# Values estimated by a neural network for materials that may not exist

At the ML-r2SCAN+U level, CaPbFeRbO5 (P212121) shows an estimated bandgap of 1.35 eV. According to ML-DFT (r2SCAN), Sr2Ti6O11N2 (Cmcm) has an estimated bandgap of 2.09 eV. At the ML-DFT (r2SCAN) level, Ca$_4$InGe$_3$Os$_4$ (Pm) shows an estimated bandgap of 0.00 eV. According to ML-DFT (r2SCAN), Ba$_4$In$_4$Bi$_6$Pd$_6$Au$_3$ (P4/mmm) has an estimated bandgap of 0.00 eV. According to ML-DFT (r2SCAN), tantalum cobalt silicide (Ta$_5$Co$_{16}$Si$_8$) (Cmmm) has an estimated bandgap of 0.00 eV. According to ML-TASK, lithium copper fluoride (Li$_2$CuF$_6$) (Pnnm) has an estimated bandgap of 1.04 eV. At the ML-DFT (r2SCAN) level, Lu$_8$Sc$_{12}$Sb$_9$Se$_5$S$_6$ (R-3m) shows an estimated bandgap of 0.00 eV. According to ML-r2SCAN0, K$_3$Li$_3$(GaO$_3$)$_2$ (R-3c) has an estimated bandgap of 6.19 eV. At the ML-DFT (r2SCAN) level, Ca$_2$NiCu intermetallic (P2$_1$/m) shows an estimated bandgap of 0.00 eV. According to ML-DFT (r2SCAN), W$_{11}$Cr$_5$ intermetallic (Pm) has an estimated bandgap of 0.00 eV. According to ML-DFT (r2SCAN), tetragonal Ag₉Ni₂Er (P4/mmm, tetragonal) (remark: 4f levels left out) has an estimated bandgap of 0.00 eV. According to ML-TASK, barium orthosilicate (Ba$_2$SiO$_4$) (I-42d) has an estimated bandgap of 6.46 eV. At the ML-DFT (r2SCAN) level, WCuSi2 (P21/m) shows an estimated bandgap of 0.00 eV. At the ML-DFT (r2SCAN) level, CeNi$_2$Cu$_3$ intermetallic (P6/mmm) shows an estimated bandgap of 0.00 eV. At the ML-DFT (r2SCAN) level, Sr3PdAg (P21/c) shows an estimated bandgap of 0.00 eV. At the ML-DFT (r2SCAN) level, Sc$_{12}$PtSr$_6$ intermetallic (Im-3) shows an estimated bandgap of 0.00 eV. At the ML-DFT (r2SCAN) level, Hf6AuGa (Pm-3) shows an estimated bandgap of 0.00 eV. According to ML-DFT (PBEsol), GaSi$_{28}$C$_3$ (I-43m) has an estimated bandgap of 0.00 eV. At the ML-DFT (r2SCAN) level, Al$_5$Fe$_3$Cu$_5$Au intermetallic (Cmme) shows an estimated bandgap of 0.00 eV. At the ML-DFT (r2SCAN) level, Cu3NbFe8 (P-1) shows an estimated bandgap of 0.00 eV. At the ML-DFT (r2SCAN) level, indium platinum germanide (In$_2$Pt$_5$Ge$_4$) (Cmce) shows an estimated bandgap of 0.00 eV. At the ML-DFT (r2SCAN) level, Sc$_2$Ti$_2$MnNi$_2$Pt$_5$ (P-6m2) shows an estimated bandgap of 0.00 eV. According to ML-DFT (r2SCAN), iridium neodymium gold phosphide (IrNd$_{12}$Au$_3$P$_{16}$) (P-3m1) (remark: 4f levels left out) has an estimated bandgap of 0.00 eV. According to ML-DFT (r2SCAN), Cu$_2$IrGa intermetallic (F-43m) has an estimated bandgap of 0.00 eV. According to ML-r2SCAN+rVV10, TlCu$_2$Ge$_4$Te$_7$ (I-42d) has an estimated bandgap of 0.00 eV. At the ML-DFT (r2SCAN) level, strontium gallium phosphide (Sr$_7$Ga$_2$P$_2$) (Cmmm) shows an estimated bandgap of 0.00 eV. According to ML-r2SCAN+rVV10, Ba$_2$CaFeRu$_4$O$_{16}$ (P2$_1$) has an estimated bandgap of 0.19 eV. According to ML-DFT (PBEsol), Ti$_2$FePtGeSb (R3m) has an estimated bandgap of 0.00 eV. At the ML-DFT (r2SCAN) level, BaBe$_2$(AsO$_4$)$_2$ (P2) shows an estimated bandgap of 4.96 eV. At the ML-DFT (r2SCAN) level, PtPdHg intermetallic (Pnma) shows an estimated bandgap of 0.00 eV. At the ML-DFT (r2SCAN) level, La5Pt4 (C2/m) shows an estimated bandgap of 0.00 eV. According to ML-DFT (r2SCAN), MnNi$_2$Bi$_3$Nb$_2$ intermetallic (R3m) has an estimated bandgap of 0.00 eV.